Provenance: each value below was estimated by a machine-learned model emulating the named method, and none was calculated or measured. Some random noise has been added.

Estimated association energy for neutral pair from neutral constituents (positive means attraction) for a nitrogen-on-carbon substitution adjacent to interstitial zinc in 4H-SiC (P63mc) (ML-HSE06): 1.83 eV.
For the association energy (neutral defects, positive if bound) of the complex formed by substitutional Pt and Pt in an interstitial position in diamond cubic Si (Fd3̄m), ML-HSE06 yields 1.52 eV.
For a complex of one vacancy and one In and two Se on adjoining lattice sites in diamond cubic Si (Fd-3m), the cluster binding energy (isolated neutral vacancy and dopants minus the neutral cluster) expected from ML-HSE06 is 7.20 eV.
For the pairing energy for neutral pair from neutral constituents (energy cost of separating the pair) of a tellurium–zinc defect pair (Te_O–Znᵢ) in tetragonal TiSrO₃, ML-HSE06 yields 0.84 eV.
For reference, the ML-r²SCAN dopant segregation energy (best interface site relative to the semiconductor interior, negative if the interface is preferred) for the Mn_i defect at the interface of Pt₂Si on SiGe(001) (remark: an idealized interface) is -0.4 eV.
For reference, the ML-HSE06 complex binding energy (> 0 is attractive) for neutral pair from neutral constituents for a defect pair of a Sb-on-F substitution and Zn in an interstitial position (Sb$_{F}$–Zn$_{i}$) in calcium fluoride (CaF$_{2}$) (Fm$\bar{3}$m) is 3.9 eV.
Using ML-HSE06, we find that the binding energy (neutral pair from neutral constituents, energy released on pairing) for a vacancy of Hf next to interstitial Cu in HfZrO4 (Pc, an ordered alloy) is about 7.4 eV.
Turning to the Pd-Mg pair (Pd<sub>i</sub>–Mg<sub>Ge</sub>) in rutile GeO<sub>2</sub> (#136), the ML-HSE06 pair binding energy (neutral pair from neutral constituents, positive = bound) amounts to 5.1 eV.
For a system consisting of a single Ga2V defect in diamond-cubic Ge with an extra iron atom between lattice sites attached, the ML-HSE06 trap binding energy (last interstitial only, all species neutral, positive if trapped) is 3.1 eV.
For interstitial Ag next to interstitial Hf in diamond cubic Si (Fd-3m), the ML-HSE06 E_b (neutral defects, energy released on pairing) is 1.1 eV.
For the binding energy (positive if they attract) (between neutral defects) for a Re substitutional next to a Cu substitutional (ReGe–CuGe) in diamond-cubic germanium, the ML-HSE06 value is 0.2 eV.
The ML-HSE06 binding energy (> 0 is attractive) for neutral pair from neutral constituents for the complex formed by Al-site Cd and As-site C in zinc-blende aluminum arsenide (F4̄3m) is about 0.7 eV.
